Estimated by a model fitted to DFT

estimated r2SCAN+rVV10 run on CuS2(100) [Pa-3] on top of CuAu3(100) [Pm-3m] finished: work of separation = 1.6 J/m²